{"compound": "hexagonal GaSrC3", "space_group": "P6/mmm", "system": "(0001) facet", "method": "ML-r2SCAN", "surface energy [J/m2]": 0.50}
{"compound": "triclinic Sn3Be4CdHg3PbO16", "space_group": "P1", "method": "ML-r2SCAN, without spin-orbit coupling, averaged at 300 K, over all directions", "mean hole mass [mₑ]": 4.2}
{"compound": "tetragonal CuPd2Sc", "space_group": "P4/mmm", "system": "neutral scandium-site vacancy (VSc), Sc-rich chemical potentials", "method": "ML-r2SCAN", "defect formation energy [eV]": 2.96}
{"compound": "C2/m Pt3Si(10-1) on P63/mmc Nb2GaC(0001)", "method": "ML-r2SCAN+rVV10", "remark": "this method failed a lab check", "work of separation [J/m²]": 5.00}
{"compound": "monoclinic Sr2GeS4", "space_group": "P21/m", "method": "ML-HSE06", "remark": "without LO-TO splitting", "top optical phonon [cm-1]": 426}
{"compound": "HfTi5C4", "space_group": "C2/m", "system": "(10-1) surface", "method": "ML-r2SCAN", "surface energy [J/m2]": 1.96}
{"compound": "orthorhombic Ru2GeTe", "space_group": "Pmc21", "system": "pair of Ge_Ru and Ru_Ge antisite defects, charge: 0", "method": "ML-r2SCAN", "energy to exchange two nearby atoms [eV]": 2.66}
{"compound": "trigonal BeMgTe2", "space_group": "P3m1", "system": "nitrogen replacing tellurium (NTe)", "method": "ML-HSE06", "remark": "further charges may be stable", "transition level above valence band (0/-1) [eV]": 0.20}
{"compound": "tetragonal Co9GdSi4", "space_group": "I4/mcm", "method": "ML-PBEsol", "phonon-limited resistivity at 300 K [μΩ cm]": 70}
{"compound": "trigonal BaSb2O6", "space_group": "P-31m", "system": "neutral oxygen-site vacancy (VO), O-rich chemical potentials", "method": "ML-HSE06", "defect formation energy [eV]": 3.90}
{"compound": "monoclinic Ti3Th4C2N12", "space_group": "Pc", "method": "ML-r2SCAN+rVV10", "bulk modulus [GPa]": 170}
{"compound": "triclinic In2Cd3SiAs4P4", "space_group": "P1", "method": "ML-r2SCAN+rVV10, quasi-harmonic to first order", "mean linear thermal expansion at 300 K by r2SCAN [10⁻⁶/K]": 5.9}
{"compound": "tetragonal SnPt6Sc", "space_group": "P4/mmm", "system": "(113) facet", "method": "ML-r2SCAN+rVV10", "work function [eV]": 4.91}
{"compound": "monoclinic Ga3Te2S", "space_group": "C2", "method": "ML-r2SCAN, quasi-harmonic to first order", "mean linear thermal expansion at 300 K by r2SCAN [10⁻⁶/K]": 10.7}
{"compound": "triclinic NiFe2Lu3PrGe8", "space_group": "P1", "method": "ML-r2SCAN", "energy of formation [eV/atom]": -0.54}
{"compound": "stack of two HfBr2 monolayers", "method": "ML-r2SCAN+rVV10", "remark": "this method failed a lab check", "work of separation [J/m²]": 0.255}
{"compound": "monoclinic Sr3Li4Ge2N6", "space_group": "C2/m", "method": "ML-r2SCANh", "static permittivity": 20.8}
{"compound": "monoclinic ordered Mg0.5Zn0.5Te", "space_group": "Cm", "system": "magnesium on the zinc site (MgZn), optimal growth conditions for forming the defect", "method": "ML-r2SCAN+rVV10 with HSE06 band edges", "remark": "further charges may be stable", "formation energy with Fermi level in mid gap [eV]": -0.02}
{"compound": "cubic ordered Ta0.5Nb0.5Tc", "space_group": "Fm-3m", "method": "ML-r2SCAN", "plasma frequency [eV]": 4.56}
{"compound": "trigonal VZrLaO6", "space_group": "P312", "method": "ML-PBE0", "static permittivity": 61.8}
{"compound": "orthorhombic AlH2PO4·2H2O", "space_group": "P212121", "method": "ML-r2SCAN", "remark": "without LO-TO splitting", "top optical phonon [cm-1]": 3514}
{"compound": "Ba2BeSi3", "space_group": "P6/mmm", "system": "(20-21) surface", "method": "ML-r2SCAN+rVV10", "surface energy [J/m2]": 0.86}
{"compound": "film of V3Sn(100) on Tb2O2Te(103)", "method": "ML-r2SCAN+rVV10 with HSE06 band edges", "remark": "this method failed a lab check; 4f levels left out", "electron barrier [eV]": 0.41}
{"compound": "film of hexagonal YSi2(11-20) on BaTi2O5(10-1)", "method": "ML-r2SCAN+rVV10 with HSE06 band edges", "remark": "this method failed a lab check", "electron barrier [eV]": 0.28}
{"compound": "Co(0001) on MgWO4(−111) (wolframite structure)", "method": "ML-r2SCAN+rVV10 with HSE06 band edges", "electron barrier [eV]": 0.96}
{"compound": "tetragonal LiN4", "space_group": "I41/amd", "system": "(112) facet", "method": "ML-r2SCAN", "work function [eV]": 3.90}
{"compound": "BiOCl(001) with a XeF3(010) overlayer", "method": "ML-r2SCAN+rVV10 with HSE06 band edges", "valence offset (film less substrate) [eV]": -1.03}
{"compound": "monoclinic V3Sr2O9", "space_group": "Cc", "method": "ML-HSE06", "electronic permittivity": 3.81}
{"compound": "Cs2CrH2", "space_group": "P4/mnc", "system": "(111) surface", "method": "ML-r2SCAN+rVV10", "surface energy [J/m2]": 0.23}
{"compound": "amorphous Ge18Se50S32", "method": "ML-r2SCAN+D3", "remark": "a learned potential made the glass", "formation energy [eV/atom]": -0.08}
{"compound": "Al2O3/largely disordered CrHf interface", "method": "ML-r2SCAN", "remark": "a learned potential made the glass", "unrelaxed work of separation [J/m²]": 4.17}
{"compound": "monoclinic Ca2Na3SbS6", "space_group": "C2/m", "method": "ML-HSE06", "predicted band gap [eV]": 1.78}